Machine-learning estimates, not calculations

Calculations on a P-6m2 WC (10-10)/I4/mcm Zr2Si (211) stack with ML-estimated r²SCAN+rVV10 yield an ideal work of separation of 4.71 J m-2.
With ML-estimated r²SCAN+rVV10, we obtain for a P6_3/mmc Re (0001)/I4/mcm Nb5Si3 (100) stack an ideal work of separation of 4.59 J m-2.
With ML-estimated r²SCAN+rVV10, we obtain for a Pnma BaI2 (001)/Fm-3m ZrO2 (110) stack an ideal work of separation of 0.61 J m-2.
With ML-estimated r²SCAN+rVV10, we obtain for a P6_3/mmc NiSb (10-11)/Fm-3m GeTe (111) stack (remark: this method failed a lab check: work of separation) an ideal work of separation of 1.41 J m-2.